Throughout this document, values are a machine-learned model's estimates of what the named functional would produce, not calculations or measurements. Some random noise has been added.

We report the ML-predicted r2SCAN+rVV10 impurity-modified work of separation for Tl(0001)/rock salt-type TaC(001) with 6.0e14 H atoms per square centimetre between film and substrate (remark: this method has passed no lab check, and failed one on pairs that react) as 1.28 J/m2.
For reference, the ML-predicted r2SCAN relaxed film-substrate work of separation for the Ni(001)/CaF2(111) (fluorite structure) junction incorporating a sheet density of 1.1e15 Cl atoms per cm² (remark: not checked against measurements) is 0.1 J/m2.
With exchange and correlation described by ML-predicted HSE06, the pair binding energy (neutral charge states, negative if unbound) for a pair of adjacent defects in GaSb (F-43m) comprising an interstitial Cr atom and an interstitial C atom is 2.8 eV.
ML-predicted r2SCAN+rVV10 predicts the relaxed separation energy per unit area for a film of Au(111) on TiO2-ended cubic perovskite-type SrTiO3(001) with a sheet density of 2.2e14 N atoms per cm² at the interface (remark: this method failed a lab check: a work of adhesion's change between two substrates) to be 1.05 J/m².
In the case of Al2O3 (R-3c) containing one S atom in place of a host O atom and the Cr-on-Al substitution as nearest neighbours, the complex binding energy (sum of the two neutral formation energies minus that of the neutral pair) from ML-predicted HSE06 is 1.30 eV.
The minimum segregation energy (interface minus semiconductor interior, at the most favourable site) that ML-predicted r2SCAN assigns to interstitial Ru at the interface that Si(110) forms with Al (fcc) (remark: an idealized interface) is about -3.60 eV.
